Surrogate-model predictions for materials that may not exist

compound & symmetry & system & functional & result \\
\hline
InBi & P21212 & (011) surface & ML-RPBE & energy of hydrogen adsorption with the revised Perdew–Burke–Ernzerhof (RPBE) functional 0.56 eV \\
Cu3HgS4 & P-43m, #215 & (110) face & ML-r2SCAN meta-GGA & energy of hydrogen adsorption with the regularized-restored SCAN (r²SCAN) functional -0.72 eV \\
Ac2Zn3 & Cmcm, #63 & (010) face & ML-RPBE & energy of hydrogen adsorption with the revised Perdew–Burke–Ernzerhof (RPBE) functional -0.35 eV \\
MgIrCuGa & F-43m, #216 & (210) face & ML-r2SCAN meta-GGA & NH3 adsorption energy using the regularized-restored SCAN (r²SCAN) functional -0.87 eV \\
Y2Mg2Sn2Te & P63/mmc & (10-10) surface & an ML model of the study of adsorption in HSE06 (starting from r2SCAN's structures) & HSE06-calculated hydrogen adsorption energy ΔE_H -0.17 eV \\
Zr6Al7 & R-3m & (01-15) surface & ML-RPBE & energy of sulfur adsorption with the revised Perdew–Burke–Ernzerhof (RPBE) functional -2.95 eV \\
SmPt4In & F-43m, #216 & (100) face & ML-RPBE & RPBE Ead(CH3) 0.69 eV \\
SrSm2FeSe5 & I4/mcm & (211) surface & ML-r2SCAN meta-GGA & energy of oxygen adsorption with the regularized-restored SCAN (r²SCAN) functional -0.05 eV \\
CsAs & P6_3/mmc, #194 & (10-10) face & ML-r2SCAN meta-GGA & energy of carbon adsorption with the regularized-restored SCAN (r²SCAN) functional 4.32 eV \\
Ti4InGaRh13 & I4/mmm & (101) surface & ML-RPBE & RPBE Ead(NH) -0.38 eV \\
ScZr2TiCo2 & Ibam & (021) surface & ML-r2SCAN meta-GGA & energy of carbon adsorption with the regularized-restored SCAN (r²SCAN) functional 0.56 eV \\
Pd3Ni5Au4 & Pmmm & (001) surface & ML-RPBE & energy of sulfur adsorption with the revised Perdew–Burke–Ernzerhof (RPBE) functional -0.32 eV \\
Sn2BiSb & P-4m2, #115 & (112) face & ML-r2SCAN meta-GGA & CO adsorption energy using the regularized-restored SCAN (r²SCAN) functional -0.34 eV \\
Rh2Ti3Se6Te2 & C2/m, #12 & (11-1) face & ML-RPBE & RPBE Ead(CH3) 0.84 eV \\
SrCoGe & I4_1md, #109 & (103) face & ML-RPBE & RPBE Ead(CO) -1.63 eV \\
FePdAl2 & P4/mmm, #123 & (110) face & ML-RPBE & energy of hydrogen adsorption with the revised Perdew–Burke–Ernzerhof (RPBE) functional -0.34 eV \\
La6Y3Zn4Ag5 & P2/c, #13 & (001) face & ML-RPBE & energy of chlorine adsorption with the revised Perdew–Burke–Ernzerhof (RPBE) functional -2.76 eV \\
La2Mg3Cr4Cu3 & R3m, #160 & (10-17) face & an ML model of the study of adsorption in HSE06 (starting from r2SCAN's structures) & HSE06-calculated nitrogen adsorption energy ΔE_N -1.92 eV \\
NiAuBi3 & P2_1/m, #11 & (001) face & ML-RPBE & energy of hydrogen adsorption with the revised Perdew–Burke–Ernzerhof (RPBE) functional 0.46 eV \\
ThCo2Al & Pmma, #51 & (001) face & ML-RPBE & energy of hydrogen adsorption with the revised Perdew–Burke–Ernzerhof (RPBE) functional -0.42 eV \\
Ti3IrC & P4/nmm & (102) surface & ML-BEEF-vdW, on RPBE's structures & H adsorption energy (BEEF-vdW) -0.89 eV \\
Y3Co8Sn4 & P63mc & (21-30) surface & an ML model of the study of adsorption in HSE06 (starting from r2SCAN's structures) & HSE06-calculated chlorine adsorption energy ΔE_Cl -2.65 eV \\
WGeSi & I4mm, #107 & (001) face & ML-RPBE & RPBE Ead(OH) -0.30 eV \\
ScPdCu & Cmcm & (130) surface & ML-r2SCAN meta-GGA & CO adsorption energy using the regularized-restored SCAN (r²SCAN) functional -1.51 eV \\